Within ML-r2SCAN meta-GGA, Ba<sub>2</sub>NiB<sub>6</sub>O<sub>12</sub> (space group R-3) is found to have a CBM effective mass of 23 m0.
Within ML-HSE06 hybrid DFT, Sb<sub>2</sub>LaSe<sub>6</sub> (space group Pc) is found to have a CBM effective mass of 0.6 m0.
AcF<sub>2</sub>Br (space group Cmcm) was studied in ML-r²SCAN+rVV10, where its CBM effective mass equals 0.5 m0.
Within ML-r²SCAN+rVV10, without spin-orbit coupling, over all directions, BeHgSe<sub>2</sub> (space group P-4m2) is found to have a CBM effective mass of 0.13 m0.
CsCaI2F (space group Cmcm) was studied in ML-r²SCAN+rVV10, where its CBM effective mass equals 0.7 m0.
NaAgIrF6 (space group P-31c) was studied in ML-r2SCAN meta-GGA, where its CBM effective mass equals 17 m0.
Li<sub>5</sub>MnF<sub>8</sub> (space group Cmmm) was studied in ML-r²SCAN+U, where its CBM effective mass equals 20 m0.
Within ML-r²SCAN+rVV10, Rb3PaS8 (space group Pmn21) is found to have a CBM effective mass of 14 m0.
Within ML-r²SCAN+rVV10, C<sub>13</sub>H<sub>14</sub>Br<sub>2</sub> (space group P-1) is found to have a CBM effective mass of 4 m0.
Bi<sub>3</sub>W<sub>2</sub>SbO<sub>12</sub> (space group P1) was studied in ML-r2SCAN meta-GGA, where its CBM effective mass equals 1.6 m0.
Within ML-r²SCAN+U, RuMnF<sub>5</sub> (space group P2<sub>1</sub>/c) is found to have a CBM effective mass of 9 m0.
CsK<sub>3</sub>Na<sub>7</sub>Ru<sub>3</sub>F<sub>21</sub> (space group I4mm) was studied in ML-r2SCAN meta-GGA, where its CBM effective mass equals 37 m0.
Ca2TeS2 (space group I4/mmm) was studied in ML-r²SCAN+rVV10, where its CBM effective mass equals 0.3 m0.
In2Cu2P3Pb2O15 (space group I41/a) was studied in ML-r2SCAN meta-GGA, where its CBM effective mass equals 19 m0.
K<sub>3</sub>Cu<sub>3</sub>Ta<sub>2</sub>Se<sub>8</sub> (space group Imm2) was studied in ML-r²SCAN+rVV10, where its CBM effective mass equals 2.2 m0.
Within ML-r²SCAN+rVV10, C<sub>8</sub>H<sub>24</sub>Cl<sub>6</sub>N<sub>2</sub>Mo (space group Fm-3m) is found to have a CBM effective mass of 9 m0.